Approximate values: calculated results with some random noise added.

Our approximate r²SCAN estimate of the (0 0 1) in-plane migration barrier for Va_Ta-mediated Pd_Ta diffusion in WC-type tantalum nitride is 3.2 eV.
For N migration by the vacancy mechanism in SiC (F-43m, 3C, on C's site, paired with a vacancy of C, charge +2, unpaired electrons: 1), the Em (3D) at the approximate HSE06 level of theory is 4.63 eV.
Entry for Ru migration by the interstitial mechanism in ZnSe (F-43m, zinc-blende, charge 0, unpaired electrons: 2): approximate r²SCAN Em (3D) = 0.68 eV.
Modelling migration of the Mo interstitial in corundum alumina (doubly positive, unpaired electrons: 2) (remark: 1 of the search's elastic bands or relaxations gave no result, which could hide a lower path) with approximate r²SCAN, one finds that the [0 0 1] migration barrier is about 3.9 eV.
If you need the Em (3D) for Va_Si-mediated S_Si diffusion in 3C-silicon carbide (singly positive, unpaired electrons: 1), approximate HSE06 gives 6.1 eV.
